Estimated by a model fitted to DFT

low quartz (SiO2), Cu_Si substitution next to a N interstitial | estimated HSE06 | binding energy when E_F lies at mid-gap: 3.05 eV
crystalline InGaZnO4, with Ga and Zn ordered in rows, nearest-neighbor pair of germanium substituting for gallium and arsenic at an indium site | surrogate HSE06 | binding energy for all-neutral constituents: 0.04 eV
4H-SiC, Sn substituting Si and migrating via a Si vacancy in charge state +2 | estimated r2SCAN | hopping barrier for long-range diffusion: 6.61 eV
cubic BAs in F-43m, B-on-As substitution adjacent to the K_i defect | estimated HSE06 | binding energy (positive if they attract) (B_As(-1) + K_i(+1) → B_As–K_i(0)): 0.93 eV
α-Al2O3, substitutional Ta on the Al sublattice diffusing with a Al vacancy [-1] | surrogate r2SCAN | long-range migration barrier: 2.75 eV
monoclinic HfO2 in P21/c, Nb substituting for Hf adjacent to a single Na atom replacing Hf | ML-predicted HSE06 | binding energy (positive if they attract) (Na_Hf(0) + Nb_Hf(+1) → Na_Hf–Nb_Hf(+1)): 0.23 eV
quartz-type GeO2, Lu_Ge-Ge_i pair | ML-predicted HSE06 | binding energy (positive if they attract) (between neutral defects): 3.49 eV
zinc-blende AlAs, C on As's site next to In on Al's site | ML-HSE06 | binding energy of the -1 complex: 0.12 eV
beta-Ga2O3, Mg at a site normally held by Ga with Y substituting for Ga as its nearest neighbour | ML-predicted HSE06 | equilibrium binding energy at the conduction band's bottom: 0.04 eV
zinc-blende GaAs, As on Ga's site next to Ti on Ga's site | ML-estimated HSE06 | pair binding energy for a Fermi level at the valence band's top: -0.54 eV
wurtzite GaN in P63mc, W on Ga's site next to interstitial N | ML-estimated HSE06 (remark: shallow levels aren't counted) | ε(+1/0) above the valence band maximum: 2.39 eV
C in Fd-3m, Co-on-C substitution and the C monovacancy side by side | estimated HSE06 | binding energy of the complex formed via Co_C(-1) + v_C(-2) → Co_C–v_C(-3): 7.64 eV
m-ZrO2, Sn_Zr-V_Zr pair | estimated HSE06 | energy lowering upon pairing, Sn_Zr(0) + v_Zr(-1) → Sn_Zr–v_Zr(-1): 0.26 eV
BN in F-43m, K_i-N_i pair | ML-estimated HSE06 (remark: shallow levels aren't counted) | transition level above valence band (+1/0): 2.14 eV
wurtzite ZnO, complex of Ga at a Zn site and a Zn atom at an interstitial site | ML-predicted HSE06 | complex binding energy, Ga_Zn(+1) + Zn_i(+2) → Ga_Zn–Zn_i(+3): -1.06 eV
GaP, Ni interstitial carrying total charge +1, zinc-blende | ML-estimated r2SCAN | migration barrier: 0.39 eV
HfSiO4 in I41/amd, B interstitial in the +1 charge state, zircon-type | ML-predicted r2SCAN | migration barrier: 1.38 eV
zinc-blende InP in F-43m, nearest-neighbor pair of a vacancy on the In site and Sb at an In site | ML-predicted HSE06 | binding energy of the +1 complex: 0.94 eV
w-AlN, interstitial K directly beside a vacancy on the N sublattice | ML-predicted HSE06 (remark: shallow levels aren't counted) | transition level above valence band (+4/+2): 0.36 eV
rhombohedral LaAlO3, Na-on-Al substitution next to substitutional Mg on the La site | ML-estimated HSE06 (remark: shallow levels aren't counted) | transition level for +2/+1 relative to the VBM: 0.12 eV
litharge-type SnO, Si atom at an interstitial site in the 0 charge state | ML-estimated r2SCAN | migration barrier: 0.92 eV
diamond cubic Si, nearest-neighbor pair of a Fe interstitial and a Cu_i interstitial | ML-predicted HSE06 | association energy for Cu_i(+1) + Fe_i(0) → Cu_i–Fe_i(+1): 0.31 eV
rutile TiO2, C on O's site next to interstitial Be | ML-HSE06 | binding energy (positive if they attract) (between neutral defects): 2.12 eV
bulk 2H-WS2, V_S vacancy beside F substituting for S | ML-estimated HSE06 | defect-pair binding energy for F_S(+1) + v_S(0) → F_S–v_S(+1): 0.08 eV
Si2N2O in Cmc21, Au interstitial, q = 0, orthorhombic | surrogate r2SCAN | migration barrier: 0.52 eV
tetragonal SrTiO3, vacancy left by a missing Sr atom paired with C substituting for Sr at nearest-neighbour distance | estimated HSE06 | binding energy of the -4 complex: 0.01 eV
bulk 2H-MoS2, nearest-neighbor pair of a Mo vacancy and As in place of one Mo atom | ML-estimated HSE06 | association energy for As_Mo(-1) + v_Mo(-1) → As_Mo–v_Mo(-2): 0.39 eV
germanium, substitutional Bi on the Ge sublattice paired with a vacancy on the Ge site | estimated HSE06 (remark: shallow levels aren't counted) | 0/-1 level relative to the VBM: 0.18 eV
TaN in P-6m2, Sr migration by the vacancy mechanism, WC-type, on Ta's site, paired with a vacancy of Ta | estimated r2SCAN | migration barrier: 4.03 eV
Si3N4 in P63/m, S atom at an interstitial site in charge state +1, β-phase | ML-r2SCAN | long-range migration barrier: 0.6 eV
cubic Y2O3, extra, interstitial Mn atom next to a Na_i interstitial | ML-predicted HSE06 | binding energy associated with Mn_i(+2) + Na_i(+1) → Mn_i–Na_i(+3): -0.46 eV
SiGe, ordered as zinc blende (the real alloy is random), In on Si's site next to interstitial Cr | estimated HSE06 | binding energy of the complex formed via In_Si(-1) + Cr_i(+2) → In_Si–Cr_i(+1): 0.81 eV